Learned estimates of DFT results for real and hypothetical materials (not first-principles results):

PdCu–SiGe (110) interface by ML-r²SCAN with HSE06 band edges (remark: this method failed a lab check) -> electron barrier 0.72 eV